Properties predicted by machine learning for materials that may not exist:

Crystal, Symmetry, Functional, Rigidity modulus [GPa]
vacancy-ordered double perovskite cesium hexaiodoplatinate, -, ML-r2SCAN+rVV10, 8
MgNPt, C2/m, ML-r2SCAN, 60
PtWO4, I41md, ML-r2SCAN, 75
TlTe9Mo6AsPt3, P-1, ML-r2SCAN+rVV10, 21
Lu6CrSn2S14, P1, ML-r2SCAN, 28
ScV3O9, P21, ML-r2SCAN, 25
Y2MgCo2, Cmce, ML-r2SCAN, 27
La2Pt3ZnGe4, P-4m2, ML-r2SCAN, 46
Zn2Hf4N3, P-3m1, ML-r2SCAN, 92
ordered MgSe0.8S0.2, P3m1, ML-r2SCAN, 18
Ba2CaMg3Co3O9, P-1, ML-r2SCAN+U, 49
Zr12CrNiGe4Rh2, Cmce, ML-r2SCAN, 55
Li6TaTe3SeF3, Pm, ML-r2SCAN, 12
La4O4SeS2, Amm2, ML-r2SCAN, 35
Th2Rh3Al, R-3m, ML-r2SCAN, 46
BaAl2, P42/mmc, ML-r2SCAN, 27
Ca3Bi2, P-3m1, ML-r2SCAN+rVV10, 16
Rb2Ge2Se5, Cm, ML-r2SCAN+rVV10, 7
ordered Ba0.5Sr0.5CaNi3, P-1, ML-r2SCAN, 20
TiRe3Te3Cl5, R-3c, ML-r2SCAN, 11
Sc3NiZn2, P21/c, ML-r2SCAN+rVV10, 42
Ca4SbAs3Se4, P-1, ML-r2SCAN+rVV10, 27
Sc4Ru7Sn6, Im-3m, ML-r2SCAN+rVV10, 67
LaZr3N5, P2/m, ML-r2SCAN, 95